{"compound": "In32BP31", "space_group": "P-43m, No. 215", "system": "boron hopping between interstitial positions, path: the easiest", "method": "ML-r2SCAN on a learned potential's paths", "activation energy for migration [eV]": 1.51}
{"compound": "amorphous Hf75Cu18Zr7 oxide", "method": "ML-r2SCAN+rVV10", "remark": "a learned potential made the glass", "tensile modulus [GPa]": 140}